In place of calculations or measurements, all entries below give a machine-learned model's estimate of what the named method would yield. Some random noise has been added.

ML-estimated HSE06 binding energy (cost of moving the two defects far apart, all species neutral) for Co at an interstitial site as a nearest neighbour of an extra Sc atom between lattice sites in SiGe, ordered as zinc blende (the real alloy is random): about 1.46 eV.
Based on ML-estimated r2SCAN, the separation energy per unit area (after relaxation, impurity kept on the side that minimizes the energy) for a layer of K(110) on a substrate of TiN(110) (rock salt structure) with 5.3 C atoms per square nanometre sandwiched between them (remark: not checked against measurements) is estimated at 1.2 J/m².
Evaluating the binding energy (energy released when two neutral defects form a neutral pair) for the F_O substitutional defect with substitutional Ca on the Al site as its nearest neighbour in θ-Al2O3 with ML-estimated HSE06 gives about 6.1 eV.
Using ML-estimated r2SCAN, we find that the relaxed work of separation for the Pd(111)/rutile-type OsO2(110) stack with an amount of O equivalent to 0.70 ML between the layers (remark: not checked against measurements) is 1.8 J/m².
ML-estimated r2SCAN+rVV10 puts the relaxed adhesion energy (work per area to split the interface, minimized over which surface keeps the impurity) for the Na(110)/B-ended TiB2(0001) (aluminium diboride structure) stack with N impurities at 4.2e14 cm⁻² between the layers (remark: this method has passed no lab check, and failed one on pairs that react) at 2.7 J/m².
The predicted segregation energy (energy change on moving the dopant from inside the semiconductor to its most stable interface site) for an extra Ag atom between lattice sites at the amorphous Hf0.9Si0.1O1.45N0.36/SiGe(001) interface (remark: an idealized interface; a learned potential made the glass), using ML-estimated r2SCAN, is about -1.8 eV.
Here the incremental interstitial binding energy for the Pd interstitial attached to the vacancy-dopant cluster B3V in Si (remark: all defects neutral) is given by ML-estimated HSE06 as about 3.31 eV.
For the amorphous Al0.7Ca0.3O1.35/SiGe3(001) heterointerface hosting C substituting for Si (remark: an idealized interface; a learned potential made the glass), the best-site segregation energy (interface minus semiconductor interior) expected from ML-estimated r2SCAN is -1.1 eV.
With the ML-estimated r2SCAN functional, the bulk-to-interface segregation energy for interstitial Li sitting between the ScNiSi film and the Si(111) surface (remark: an idealized interface) works out to about 0.09 eV.
For one Al atom in place of a host Si atom at the junction of NiSi2 and Si(110) (remark: an idealized interface), we find the ML-estimated r2SCAN dopant segregation energy (best interface site relative to the semiconductor interior, negative if the interface is preferred) to be -2.3 eV.
We report the ML-estimated r2SCAN interface segregation energy for a single Ru interstitial at the boundary between SiGe(110) and a film of Re (hcp) (remark: an idealized interface) as -2.65 eV.
With the ML-estimated HSE06 functional, the defect-pair binding energy (all species neutral, positive for attraction) for quartz-type GeO2 containing interstitial H and one Se atom in place of a host O atom as nearest neighbours works out to -0.20 eV.
If you need the interface segregation energy (referenced to the dopant inside the semiconductor, negative if the best interface site attracts it) for an interface between Nb3Ir (relaxed from COD 4124664) and Si(111) containing In on a host lattice site (remark: an idealized interface), ML-estimated r2SCAN gives about -1.52 eV.
The short answer is that the ML-estimated HSE06 defect-pair binding energy for Ti substituting for Mo paired with a single Au adatom at nearest-neighbour distance in monolayer MoSe2 (remark: all defects neutral) is 0.7 eV.
Applied to Sb on a host lattice site at the plane of contact between Hf5Ge3 and Si(111) (remark: an idealized interface), ML-estimated r2SCAN gives the dopant segregation energy (best interface site relative to the semiconductor interior, negative if the interface is preferred) as -0.76 eV.
In ML-estimated r2SCAN+rVV10, the relaxed separation work (lower of the values for leaving the impurity on the film or on the substrate) associated with the K(110)/Ta-ended tungsten carbide-type TaN(0001) interface after the addition of 1.33 ML of Si (remark: this method has passed no lab check, and failed one on pairs that react) is 1.1 J/m².
